Approximate values from a learned model for possibly hypothetical materials.

- VOsB in Pmma, (311) slab: ML-RPBE adsorption energy of N by RPBE -1.52 eV